La3Al (Pmmn) / ML-r2SCAN / ħω_p: 3.09 eV
Ca2Ir3PtAs4 (P-4m2) / ML-r2SCAN / ħω_p: 3.79 eV
Sr2Mn2Si2C (C2/m) / ML-r2SCAN / ħω_p: 1.80 eV
Ta2GeS2 (P-3m1) / ML-r2SCAN+rVV10 / ħω_p: 3.52 eV
RbCa2Ac4Sc3SnS5 (P4/nmm) / ML-r2SCAN+rVV10 / ħω_p: 2.32 eV
UNb2Cr3N6 (Pnma) / ML-r2SCAN / ħω_p: 1.23 eV
Sr2In18Hg10Ir15 (Ima2) / ML-r2SCAN / ħω_p: 2.32 eV
LuZrN2 (Pmma) / ML-r2SCAN / ħω_p: 5.55 eV